Crystal	Space group	Functional	Result
calcite-type CrBO3	-	ML-r2SCAN+U and HSE06	electronic contribution to the dielectric constant 4.04
MgSi8C8	R-3m	ML-hybrid DFT (HSE06)	electronic contribution to the dielectric constant 6.62
Ba3HgTa2O9	P-1	ML-DFT (r2SCAN)	ε∞ (r2SCAN) 4.60
Au3BiTe3	R3c	ML-hybrid DFT (HSE06)	electronic contribution to the dielectric constant 15.6
YOF	F-43m	ML-hybrid DFT (HSE06)	electronic contribution to the dielectric constant 3.11
KNaAg6S4	Cm	ML-DFT (r2SCAN)	ε∞ (r2SCAN) 7.09
In4O7	P-1	ML-hybrid DFT (HSE06)	electronic contribution to the dielectric constant 4.17
CsK2PdF5	P4/mbm	ML-hybrid DFT (HSE06)	electronic contribution to the dielectric constant 2.25
Ba2CdAl6O12	R-3	ML-hybrid DFT (HSE06)	electronic contribution to the dielectric constant 2.94
CsMg2Nb3O10	P4/mmm	ML-hybrid DFT (HSE06)	electronic contribution to the dielectric constant 3.80
BiCuP2S6	R-3	ML-HSEsol	electronic contribution to the dielectric constant 6.61
In3GaSe3S3	I-4m2	ML-DFT (r2SCAN)	electronic contribution to the dielectric constant 6.70
CoLiS	Pmn21	ML-hybrid DFT (HSE06)	electronic contribution to the dielectric constant 11.0
Cr3SnW2O11	C2/m	ML-hybrid DFT (HSE06)	electronic contribution to the dielectric constant 5.71
Na2PdF6	Fm-3m	ML-hybrid DFT (HSE06)	electronic contribution to the dielectric constant 2.25
MnTiO3	R-3c	ML-hybrid DFT (HSE06)	electronic contribution to the dielectric constant 5.73
LiZnBSe3	Cc	ML-HSEsol	electronic contribution to the dielectric constant 5.44
Sr3SnSe2S2	Cm	ML-hybrid DFT (HSE06)	electronic contribution to the dielectric constant 6.51
SnGeOF2	C2/m	ML-DFT (r2SCAN)	ε∞ (r2SCAN) 3.83
Li3TaS4	P2/c	ML-r2SCANh	electronic contribution to the dielectric constant 6.29
Ca2TcH6	P42/n	ML-DFT (r2SCAN)	electronic contribution to the dielectric constant 5.52
Li3ZnZrNb3U4O24	P2	ML-DFT (r2SCAN)	electronic contribution to the dielectric constant 4.81
Cu2ZnGeSeS3	Pc	ML-DFT (r2SCAN)	ε∞ (r2SCAN) 8.4
SrGePb3Au2S10	C2/c	ML-DFT (r2SCAN)	electronic contribution to the dielectric constant 7.73